Estimated by a model fitted to DFT

CrB₄(100) on top of ScS(100) was studied in ML-predicted r²SCAN+rVV10, where its separation work equals 2.84 J m-2.